Machine-learning estimates, not calculations

formula & method & ideal work of separation (W_sep) [J/m²] \\
\hline
cubic SrHg(100) with a tetragonal BaNb4O6(001) overlayer & ML-r2SCAN+rVV10 & 1.48 \\